Machine-learning estimates, not calculations

We ran ML-estimated r²SCAN+rVV10 on the IrSi (011)/Ti2O (01-11) interface and found that its work of separation is 3.57 J/m².

We ran ML-estimated r²SCAN+rVV10 on the TbHg (110)/TiSi2 (010) (Cmcm) interface and found that its work of separation is 2.81 J/m².

When the NbTe2 (20-1)/monoclinic MoO2 (010) interface is calculated with ML-estimated r²SCAN+rVV10, the work of separation is 0.34 J/m².

We ran ML-estimated r²SCAN+rVV10 on the SmRh (110)/Nd2O3 (0001) interface (remark: this method failed a lab check: work of separation) and found that its work of separation is 1.6 J/m².

When the NdSb (100)/K2Se (110) interface is calculated with ML-estimated r²SCAN+rVV10 (remark: this method failed a lab check: work of separation), the work of separation is 0.45 J/m².

We ran ML-estimated r²SCAN+rVV10 on Fm-3m Yb(111) on Fm-3m K2SnCl6(110) (remark: this method failed a lab check: work of separation) and found that its work of separation is 1.87 J/m².

We ran ML-estimated r²SCAN+rVV10 on P63/mmc Os(10-10) on P-421m BaS3(100) (remark: this method failed a lab check: work of separation) and found that its work of separation is 2.84 J/m².

When I4/mmm WSi2(001) on Fm-3m HfN(100) is calculated with ML-estimated r²SCAN+rVV10, the work of separation is 3.05 J/m².

We ran ML-estimated r²SCAN+rVV10 on the MnF2 (100)/CaZnF4 (112) interface and found that its work of separation is 0.85 J/m².

We ran ML-estimated r²SCAN+rVV10 on a film of Mo (110) on orthorhombic perovskite-structured YAlO3 (100) (remark: this method failed a lab check: a work of adhesion's change between two substrates) and found that its work of separation is 1.86 J/m².

When the Cu2ZnGeSe4 (101)/cubic HfO2 (111) interface is calculated with ML-estimated r²SCAN+rVV10, the work of separation is 0.69 J/m².

When the MnGa (001)/CoSi2 (110) interface is calculated with ML-estimated r²SCAN+rVV10, the work of separation is 3.76 J/m².

We ran ML-estimated r²SCAN+rVV10 on I41/amd YSi2(103) on Fm-3m Pd(100) and found that its work of separation is 4.47 J/m².

When Pm-3m TbZn(111) on Im-3m Nb(110) is calculated with ML-estimated r²SCAN+rVV10, the work of separation is 3 J/m².

When the IrSi (101)/Nb2AlC (0001) interface is calculated with ML-estimated r²SCAN+rVV10, the work of separation is 4.89 J/m².

We ran ML-estimated r²SCAN+rVV10 on Fm-3m NbC(100) on I-42d ZnSiAs2(100) (remark: this method failed a lab check: work of separation) and found that its work of separation is 0.68 J/m².

When the Mo2C (101)/Nb (110) interface is calculated with ML-estimated r²SCAN+rVV10, the work of separation is 4.75 J/m².

When the YH2 (111)/Dy (0001) interface is calculated with ML-estimated r²SCAN+rVV10, the work of separation is 1.98 J/m².

When the CuInS2 (110)/SrTa2O6 (001) interface is calculated with ML-estimated r²SCAN+rVV10, the work of separation is 0.53 J/m².

We ran ML-estimated r²SCAN+rVV10 on the RbF (100)/PdS (001) interface and found that its work of separation is 0.47 J/m².

We ran ML-estimated r²SCAN+rVV10 on Nb(110) on CaSnO3(001) (orthorhombic perovskite structure) (remark: this method failed a lab check: a work of adhesion's change between two substrates) and found that its work of separation is 3.8 J/m².

When the Ti2O3 (11-20)/Ti (10-11) interface is calculated with ML-estimated r²SCAN+rVV10, the work of separation is 3.59 J/m².

We ran ML-estimated r²SCAN+rVV10 on the In (110)/hexagonal YSi2 (10-10) interface and found that its work of separation is 1.21 J/m².

When Fm-3m Be2C(111) on Pnnm FeAs2(001) is calculated with ML-estimated r²SCAN+rVV10, the work of separation is 1.44 J/m².